Compound; Space group; System; Functional; Remark; Result
Ba6Y2Ga4O15; C2; Y on Ga's site, in the growth that favours it most; ML-r2SCAN with HSE06 band edges; further charges may be stable; formation energy E_f of the defect with charge +1 for a Fermi level at the top of the valence band -0.39 eV
ZrGaInF₆; C2; -; ML-r²SCAN; -; formation enthalpy with spin-orbit coupling -3.00 eV atom⁻¹
GaPtMgCa; Cmc2₁; -; ML-r²SCAN; -; reflectivity (550 nm) 53.5 %
strontium squarate; I4/mcm; -; ML-r²SCAN; -; phonon free energy at 600 K 18 meV atom⁻¹
ordered SrGe₃.₅Si₀.₅; P4̄m2; -; ML-r²SCAN; -; reflectivity (650 nm) 56.3 %
MgZn2Zr; Ama2; -; ML-r²SCAN; -; visible light transmittance of a 10 nm film 24.2 %
VTiBiO₆; P1; -; ML-r²SCAN; -; width of the largest phonon bandgap 42 1/cm
Ru₂Si₃C; Pmm2; -; ML-r²SCAN; -; average volume per atom 12.7 Å3/atom